Rough figures, taken from calculations and perturbed at random.

Property: conduction band discontinuity ΔEc (positive if higher in the top layer); system: the 2D heterostructure phosphorene/MoSi2N4; approximate r2SCAN+rVV10 with HSE06 band edges value: -0.10 eV.
The approximate HSE06 binding energy (positive = bound) for neutral pair from neutral constituents for Ge on Al's site next to Si on Al's site in wurtzite AlN (P63mc) is 1.96 eV.
The approximate r2SCAN upper bound on the migration barrier in the (0 0 1) plane for V_Ga-mediated Ge_Ga diffusion in gallium oxide (C2/m, β-phase, doubly negative) is 3.25 eV.
With approximate r2SCAN, the solute-vacancy binding energy (positive when binding is favorable) for Sn migration by the vacancy mechanism in Ni (Fm-3m, fcc, on Ni's site, paired with a vacancy of Ni) is about 0.4 eV.
Question: For I in Co at 750 K, what is the segregation energy at the most favourable site in approximate r2SCAN? Answer: -1.5 eV.
Checked the approximate r2SCAN barrier to long-range migration in three dimensions for Sb migration by the interstitial mechanism in BN (F-43m, zinc-blende, charge +3) (remark: r2SCAN's barrier changed by -0.38 eV from the smaller supercell to the larger, so it may not be converged in the cell's size) and got about 6.35 eV.
The entry for V_Nb-mediated Mo_Nb diffusion in niobium records the approximate r2SCAN solute-vacancy binding energy (positive when binding is favorable) as 0.08 eV.
Based on approximate HSE06, the binding energy (positive = bound) for neutral pair from neutral constituents for the (Ti_In–N_O) defect complex in bixbyite indium oxide (Ia-3) is estimated at about 1.59 eV.
For the binding energy (positive = bound) for EF at the CBM for the (Ga_Si–B_Si) defect complex in silicon, the approximate HSE06 value is -0.68 eV.
